cadmium telluride CdTe (P6₃mc, no. 186), In-for-Cd substitution by ML-hybrid DFT (HSE06) (remark: further charges may be stable) → (0/+1) defect level above the top of the valence band 1.61 eV
FeSbSe (P2₁/c, no. 14), Br-for-Se substitution by ML-r2SCAN with HSE06 band edges (remark: further charges may be stable) → (0/+1) defect level above the top of the valence band 0.62 eV
gadolinium thulium indium oxide Gd₃TmIn₄O₁₂ (P-4m2, no. 115), N-for-O substitution by ML-hybrid DFT (HSE06) (remark: further charges may be stable; 4f levels left out) → (0/+1) defect level above the top of the valence band 1.31 eV
molybdenum selenide MoSe₂ (P6₃/mmc, no. 194), Fe-for-Mo substitution by ML-r2SCAN+rVV10 with HSE06 band edges (remark: further charges may be stable) → (0/+1) defect level above the top of the valence band 0.33 eV